Formula & Symmetry & Theory & Pugh's ratio B/G \\
\hline
AlGa$_3$Pt$_2$Sc$_2$ & Cm & ML-r2SCAN & 2.1 \\
NaAu(IO3)4 & P1 & ML-r2SCAN & 1.7 \\